* BaYGeO<sub>4</sub> (space group Pnma): ML-r²SCAN shear modulus 44.1 GPa